According to ML-r²SCAN+U and HSE06, Ni(AsF6)2 (space group P-1) has a static dielectric constant κ of 4.2. According to an ML model of the study of a defect (r²SCAN, against HSE06's band edges), nitrogen in an interstitial position in NiBe16Si16As32 (space group P2) (remark: further charges may be stable) has an E_form (mid-gap Fermi level, growth conditions favoring the defect) of 3.5 eV. At the ML-DFT (r2SCAN) level, ScIn2N3 (space group P63mc) shows a hole effective mass m_h* of 1.6 m0. At the ML-DFT (r2SCAN) level, TaPt3 on InP(110) shows an interfacial energy σ of 0.9 J/m². According to ML-DFT (r2SCAN), Ni3Y deposited on amorphous Al2O3 (remark: a learned potential made the glass) has a rigid work of separation of 2.4 J/m². At the ML-r²SCAN+rVV10 with HSE06 band edges level, RbLaO2(10-14) covered by CdTe(111)B shows an E_v(CdTe) - E_v(RbLaO2) of 1.0 eV. According to ML-r²SCAN+rVV10, amorphous tantalum silicon hafnium oxide (Si/(Ta+Si+Hf) = 0.26, Hf/(Ta+Si+Hf) = 0.08) (remark: a learned potential made the glass) has a density of 6.2 g/cc. At the ML-r²SCAN with HSE06 band edges level, Fe on Zn's site in AgZn2InS4 (space group I-42m) (in the growth that favours it most) (remark: further charges may be stable) shows a formation energy with the Fermi level at midgap of 0.1 eV.